ML-r2SCAN shifted to the HSE06 gap predicts that NiH2P4O12 [P21/c, monoclinic] has an absorption coefficient at 589 nm from direct transitions of 0.0 per μm.
ML-r2SCAN+rVV10 shifted to the HSE06 gap gives Rb2Na4Al2GaCl21 [Amm2] an absorption coefficient at 589 nm from direct transitions of 0.0 per μm.
ML-r2SCAN shifted to the HSE06 gap predicts that aluminum calcium oxide (Al2CaO4) [Ama2, orthorhombic] has an absorption coefficient at 589 nm from direct transitions of 0.0 per μm.
ML-r2SCAN+rVV10 shifted to the HSE06 gap gives C5H5NaClN3O3 [P212121] an absorption coefficient at 589 nm from direct transitions of 0.0 per μm.